Estimated by a model fitted to DFT

With surrogate hybrid DFT (HSE06), we obtain for the iron–arsenic complex (Fe_Si–As_O) in alpha-quartz silicon dioxide in P3221, #154 (remark: shallow levels aren't counted) a trap level E_t − E_v (3+/2+) of 0.88 eV.